Estimated by a model fitted to DFT

| Formula | Space group | System | Method | Result |
|---|---|---|---|---|
| α-Al2O3 | R-3c | nearest-neighbor pair of Sb in place of one Al atom and Cl substituting for O | estimated HSE06 | pair binding energy for a Fermi level at the valence band's top -0.72 eV |
| 4H-SiC | - | Sc-on-Si substitution as a nearest neighbour of an extra N atom between lattice sites | estimated HSE06 | binding energy at E_F = the valence band's top 1.35 eV |